| Formula | Symmetry | Functional | Hole mass (in the ab plane) [m_e] |
|---|---|---|---|
| Na2CsLaBr6 | R3 | ML-r2SCAN+rVV10 | 11.1 |